Estimated by a model fitted to DFT

## Immm CsS(101) on P-62m NaO(10-10)
ML-predicted r²SCAN+rVV10 results
interface separation energy: 0.8 J m⁻²

## cubic C(100)/monoclinic BiVO$_4$(11$\bar{1}$) junction
ML-predicted r²SCAN+rVV10 results
interface separation energy: 1.1 J m⁻²